crystal, space group, system, functional, remark, result
Na2ScAlO4, R32, -, ML-DD-RSH-CAM with spin-orbit coupling, -, estimated VBM–CBM gap 7.9 eV
CaTa4O11, P6322, "O migration by the vacancy mechanism, charge: -2, path: the easiest", ML-r2SCAN on a learned potential's paths, -, diffusion energy barrier 0.6 eV
"β-(AlxGa1−x)2O3 (x = 0.375)–β-Al1.5In0.25Ga0.25O3 heterointerface, coherently strained to (010)-oriented β-Al0.25Ga1.75O3", -, -, an ML model of a dielectric-dependent hybrid + SOC, this method failed a lab check, valence band offset (first layer relative to the second layer) 0.2 eV
"orthorhombic YF3(010)/rhombohedral AlF3(0001) heterointerface, fit 2", -, -, ML-r2SCAN+rVV10 with HSE06 band edges, -, valence band offset (film relative to the substrate) 0.9 eV
MoRhCu4, P2/m, (001) surface, ML-r2SCAN+rVV10, -, workfunction 4.7 eV
TiSi(001) (FeB type)–Re(0001) interface, -, -, ML-r2SCAN+rVV10, this method failed a lab check, work of separation 4.1 J/m2
CdZnF4, I41/a, -, ML-r²SCAN, -, average electron effective mass 0.4 m₀
R-3m LiCoO2(10-14) on P-4m2 CdZnTe2(001) [zincblende (100)], -, -, ML-r2SCAN+rVV10, this method failed a lab check, work of separation 0.7 J/m2
Pd, Fm-3m, dilute Cu solute, ML-r²SCAN, -, dissolution energy from the elemental solute -0.2 eV
Hg7PdPb16S16Se16, P2, (100) surface, ML-r²SCAN, -, specific surface energy 0.2 J/m2
Fm-3m SrF2(110) on R-3 Te4O9(0001), -, -, ML-r2SCAN+rVV10 with HSE06 band edges, -, valence band offset (film relative to the substrate) -1.5 eV
Ge16Sb23Se44S17 glass, -, -, an ML model of a learned potential, -, mass density 4.4 g/cc
amorphous Hf55Fe28Y17 oxide, -, -, ML-r2SCAN+rVV10, a learned potential made the glass, mass density 7.8 g/cc
TiAuCuGe, F-43m, -, ML-r²SCAN, -, compression modulus 139 GPa
CsLiPO3F·H2O, P21/c, -, ML-r²SCAN, without LO-TO splitting, top zone-centre optical mode 3385 cm⁻¹
TlAgTeO3, Iba2, -, ML-r2SCAN+rVV10, -, formation energy per atom -0.9 eV per atom
SrFe2TeO6, C2/c, -, ML-r²SCAN, without LO-TO splitting, top zone-centre optical mode 777 cm⁻¹
film of LaIr on a-Al2O3, -, -, ML-r²SCAN, a learned potential made the glass; this method failed a lab check, effective work function of the metal on the dielectric 3.4 eV
Al4Ge43Sb35Se18 glass, -, -, ML-r2SCAN+rVV10, a learned potential made the glass, energy of formation 0.0 eV per atom
Y3ScAl4Te3S9, P-1, -, ML-r2SCAN and r2SCAN+rVV10, -, static dielectric constant κ 11
ScGeNbO6, P21/c, "(011) surface, from the bulk band edges", ML-HSE06, -, E_vac − E_VBM 8.3 eV
Ti3Zr2As3, P63/mcm, (10-10) surface, ML-PBEsol, -, workfunction 4.2 eV
C10H10BiN11, Cmc21, -, ML-r2SCAN+rVV10, -, effective hole mass 6 m₀
(In2O3)0.391(SiO2)0.438(B2O3)0.172 glass, -, -, ML-r2SCAN+rVV10, a learned potential made the glass, energy of formation -2.3 eV per atom